| formula | theory | remark | static relative permittivity |
|---|---|---|---|
| amorphous La0.55Al0.38Sr0.07O0.4N0.71 | ML-r2SCAN | a learned potential made the glass | 22.9 |
| amorphous 72.2TiO2–11.1Ta2O5–16.7ZrO2 (mol%) | ML-r2SCAN | a learned potential made the glass | 27.0 |
| amorphous In60Zr26Al14 oxide | ML-r2SCAN | a learned potential made the glass | 17.1 |
| amorphous Zr21S79 | ML-r2SCAN | a learned potential made the glass | 11.7 |
| amorphous Al45Si35Hf20 oxynitride with 44% N | ML-r2SCAN | a learned potential made the glass | 10.9 |
| amorphous Si91Ir6B3 oxynitride with 41% N | ML-r2SCAN | a learned potential made the glass | 5.97 |
| amorphous 41.1HfO2–29.7ZrO2–14.3La2O3–14.9TiO2 (mol%) | ML-r2SCAN | a learned potential made the glass | 22.6 |
| amorphous 74Ta2O5–26Y2O3 (mol%) | ML-r2SCAN | a learned potential made the glass | 18.7 |
| amorphous Se50Zn31In19 oxide | ML-r2SCAN | a learned potential made the glass | 10.6 |
| amorphous B54N42H4 (mass density 2.312 g cm⁻³) | ML-r2SCAN | a learned potential made the glass | 7.34 |
| amorphous H56Si22N18Co4 (mass density 1.897 g cm⁻³) | ML-r2SCAN | a learned potential made the glass | 5.70 |
| amorphous Sn51Si30Zn16In3 oxide | ML-r2SCAN | a learned potential made the glass | 10.9 |
| amorphous 60Ta2O5–40MgO (mol%) | ML-r2SCAN | a learned potential made the glass | 17.0 |
| amorphous Ni38Co22H40 (mass density 2.031 g cm⁻³) | ML-r2SCAN | a learned potential made the glass | 13.5 |
| amorphous Hf0.82Zr0.18O1.556N0.296 | ML-r2SCAN | a learned potential made the glass | 22.2 |
| amorphous Bi46Zr42La12 oxide | ML-r2SCAN | a learned potential made the glass | 24.9 |